Estimated by a model fitted to DFT

Mo (111) [Im-3m] grown on ZnS (111)A [F-43m]
functional: ML-estimated r2SCAN+rVV10
remark: this method failed a lab check: work of separation
work of separation per unit area: 2.57 J/m^2